Estimates for ideal, clean interfaces

estimated r2SCAN+rVV10 run on LiPb(01-12)/TlBr(110) stack (remark: this method failed a lab check: work of separation) finished: work of separation (WoS) = 0.48 J m⁻²
estimated r2SCAN+rVV10 run on Ta2C(01-11)/Li(111) stack finished: work of separation (WoS) = 1.98 J m⁻²